Estimates, from a fitted model

For each compound: ML-estimated highest Γ-point phonon frequency [cm⁻¹]; ML-estimated compression modulus [GPa]; ML-estimated Young modulus [GPa]
Cs0.5Rb0.5BrF6: 576 13.9 19.2
Y2MnCuO6: 649 168 188
Rb₁.₅Ag₀.₅Sb₂Mn₃O₁₀: 781 104 116
Ca2 Mg1 S6 W1 (P2₁/c, No. 14): 454 61 76
C1 Cu1 Hf3: 553 156 212
Br7 Ga1 H3 Tl1: 1476 10.0 12.3
N4 Sr1: 2359 41.3 51
NaBe2: 607 41.6 66
Ag1 As1 Ca1 Sb1 Tb1: 214 56 87
K₂AgGa₀.₉₉Cr₀.₀₁F₆: 563 53 52
Ag1 Ba1 Mo1 N1 O7: 1344 42.2 41.6
Bi1 Mo1 O3: 656 144 167
Ge3 Na1 O9 Ta1: 993 69 94
Al3 Eu1: 301 60 102
DyNb0.75Ta0.25O4 (P2/c): 814 168 183
Cs2CaCr6C2O15: 1227 99 119